Estimates, from a fitted model

Columns: ML-estimated forbidden gap [eV]; ML-estimated thermal conductivity [W/(m K)]
Cd0.75Mg0.25WS4 = 2.2 2.13
CaP$_2$S$_6$Tl$_2$ = 2.8 0.65
Ru$_6$Al$_{32}$S$_{21}$ = 1.8 5.4
Ni$_3$Sb$_2$O$_8$ = 2.7 9.1
monoclinic CsCoC$_4$O$_4$ (C2/c) = 4.1 3.00
Ta$_2$Gd$_2$EuO$_9$ = 3.3 2.15
InGaSr2O5 = 3.7 2.95
triclinic O$_{12}$Ru$_3$Y$_4$ (P$\bar{1}$) = 0.64 3.93
SbF$_9$AlC$_3$I$_3$ = 3.4 1.12
Lu$_{0.4}$Tm$_{0.6}$VO$_4$ = 3.6 6.3
Ta$_2$ZnNi$_3$S$_9$ = 0.9 2.45
Ba2N3Nb = 2.3 2.38
RbNaO = 3.1 1.65
Sn$_{0.35}$Hf$_{0.31}$Pb$_{0.69}$Se$_{0.65}$ = 0.39 7.2
Rb$_6$ZnTe$_4$ = 2.7 0.72
K$_2$La$_2$S$_5$ = 2.8 1.50
Ga$_{1.6}$Sb$_{0.4}$Te$_{0.3}$ = 0.60 11.7
TeO$_{2.27}$S$_{0.73}$ = 3.0 2.12
BiPrO3 = 2.7 1.27
triclinic CuP$_{15}$ (P$\bar{1}$) = 1.3 5.6
Zr0.92Ba0.08O2 = 5.2 3.75
AgIn$_3$S$_5$ = 1.8 1.72
Al$_{0.33}$In$_{0.67}$P = 2.2 11.4
RhGeSe = 1.0 8.8
Cs$_2$AgBiBr$_{1.07}$I$_{4.93}$ = 2.0 0.285
Rb2Ga2Cu2S9 = 1.7 1.19
trigonal Sn$_{0.96}$Co$_{0.04}$S$_2$ (P$\bar{3}$m1) = 2.1 3.89
B$_{0.8}$Ga$_{0.2}$N = 5.5 28.5
cubic Gd$_{0.92}$Ho$_{0.08}$S$_{1.96}$ (Pa$\bar{3}$) = 2.0 1.52
Li4.68Cr0.32TeO6 = 2.9 2.39
Ba$_{0.17}$Sr$_{0.83}$MoO$_4$ = 4.5 3.16
monoclinic AgAlTe$_3$ (P2$_1$/c) = 1.1 0.70